Surrogate-model predictions

diamond (C), complex of a Si atom occupying a C site and Sn in place of one C atom / ML-predicted HSE06 / stabilization energy of the pair in Si_C(0) + Sn_C(0) + h⁺ → Si_C–Sn_C(+1): -2 eV
alpha-Al2O3 in R-3c, H_i interstitial beside a Fe_Al substitution / estimated HSE06 / complex binding energy, Fe_Al(0) + H_i(+1) → Fe_Al–H_i(+1): 0.2 eV
2H-WSe2 in P63/mmc, Na on W's site next to interstitial O / ML-HSE06 / binding energy for E_F pinned at the valence band's top: 1.15 eV
α-quartz SiO2, first-neighbour pair formed by an extra Cu atom between lattice sites and F at an interstitial site / ML-estimated HSE06 / binding energy for Cu_i(+1) + F_i(-1) → Cu_i–F_i(0): 1.45 eV
4H-SiC, complex of a H_Si substitution and Hf on the Si site / ML-estimated HSE06 / complex binding energy with E_F at mid-gap: 0.89 eV
monoclinic ZrO2 in P21/c, Zn substituting for Zr as a nearest neighbour of a single Zn atom replacing Zr / estimated HSE06 / binding energy (attraction positive) for Zn_Zr(0) + Zn_Zr(+1) → Zn_Zr–Zn_Zr(+1): 1.16 eV
wurtzite AlN, Ba occupying one Al site adjacent to Zr on the Al sublattice / ML-predicted HSE06 / binding energy (positive if they attract) (between neutral defects): 3.8 eV
monoclinic HfO2, Cr_i-Cr_i pair / ML-HSE06 / binding energy at E_F = the host's own trapped hole's level: -3.28 eV
wurtzite GaN, vacancy of Ga next to a vacancy of Ga / ML-predicted HSE06 / charge-neutral pair binding energy: 1.22 eV
In0.5Ga0.5As, with In and Ga in alternate (001) planes (the real alloy is mostly random), P occupying one Ga site and the In-on-As substitution on neighbouring sites / ML-HSE06 / neutral binding energy: 2.19 eV
β-Ga2O3 in C2/m, nearest-neighbor pair of Y substituting for Ga and an Y_Ga substitution / ML-predicted HSE06 / binding energy with pair and constituents neutral: -0.02 eV
InGaZnO4 in P2/m, Ca on In's site next to Lu on Zn's site, an ordered alloy / ML-HSE06 / energy released by the reaction Ca_In(-1) + Lu_Zn(+1) → Ca_In–Lu_Zn(0): 0.38 eV
silicon, interstitial C atom in the first coordination shell of one Li atom in an interstitial position / ML-predicted HSE06 / binding energy (positive if they attract) (C_i(-1) + Li_i(+1) + e⁻ → C_i–Li_i(-1)): 1.3 eV
hexagonal La2O3, complex of a S atom occupying an O site and Sr at a La site / ML-estimated HSE06 / complex binding energy, S_O(+6) + Sr_La(-1) → S_O–Sr_La(+5): 1.31 eV
wurtzite ZnO in P63mc, C on O's site next to a vacancy of O / ML-predicted HSE06 / defect-pair binding energy for C_O(0) + v_O(0) → C_O–v_O(0): 0.39 eV
SiGe, ordered as zinc blende (the real alloy is random), As_Si-O_Si pair / ML-HSE06 / binding energy (positive if they attract) (As_Si(+1) + O_Si(-2) → As_Si–O_Si(-1)): 0.91 eV
h-BN in P63/mmc, F_N-Na_i pair / ML-estimated HSE06 / binding energy (attraction positive) for F_N(+2) + Na_i(+1) → F_N–Na_i(+3): -2.07 eV
germanium, one Ga atom in place of a host Ge atom in the first coordination shell of substitutional Ni on the Ge site / ML-estimated HSE06 / association energy for Ga_Ge(-1) + Ni_Ge(0) + h⁺ → Ga_Ge–Ni_Ge(0): 0.24 eV
zinc-blende GaAs, complex of a Cr_i interstitial and an extra, interstitial sodium atom / surrogate HSE06 / complex binding energy, Cr_i(0) + Na_i(+1) → Cr_i–Na_i(+1): 0.26 eV
zircon-type ZrSiO4, Cd on Si's site next to Ge on Si's site / ML-predicted HSE06 / fixed-charge binding energy for Cd_Si(+1) + Ge_Si(+1) → Cd_Si–Ge_Si(+2): 0.07 eV
zinc-blende InP, complex of a hafnium atom occupying an indium site and oxygen substituting for phosphorus / estimated HSE06 / neutral complex dissociation energy: 0.63 eV
sinoite (Si2N2O), carbon at an oxygen site paired with phosphorus substituting for nitrogen / ML-estimated HSE06 / binding energy in the neutral charge state: 0.81 eV
β-Si3N4, K occupying one Si site directly beside one Li atom in place of a host Si atom / ML-HSE06 / charge-conserving binding energy for K_Si(-2) + Li_Si(-3) → K_Si–Li_Si(-5): -1.15 eV
cubic BAs in F-43m, manganese atom occupying a boron site paired with a tantalum atom occupying a boron site / surrogate HSE06 / binding energy (positive if they attract) (Mn_B(0) + Ta_B(+2) → Mn_B–Ta_B(+2)): 0.22 eV
quartz-type GeO2, Cd on Ge's site next to interstitial Co / ML-predicted HSE06 / defect-pair binding energy for Cd_Ge(-2) + Co_i(+1) → Cd_Ge–Co_i(-1): 2.23 eV
cubic Sc2O3 in #206, substitutional N impurity at the O site adjacent to interstitial vanadium / surrogate HSE / pair binding energy (positive = bound) for N_O[-1] + vanadium_i[+1] -> (N_O–vanadium_i)[0]: 0.9 eV
rock-salt MgO, Li_Mg-P_O complex / ML-estimated HSE06 / complex binding energy for total charge +6: 3.36 eV
hafnon, HfSiO4, complex of Ta on the Si sublattice and the Zr-on-Hf substitution at nearest-neighbour separation / ML-estimated HSE06 / binding energy when E_F lies at the valence band's top: 0.08 eV
anatase TiO2, Hf at a Ti site next to an O_i interstitial / ML-predicted HSE06 / binding energy with pair and constituents neutral: 0.08 eV
wurtzite BeO, first-neighbour pair formed by F at an interstitial site and interstitial Cl / surrogate HSE06 / pair binding energy at total charge +1: 1.17 eV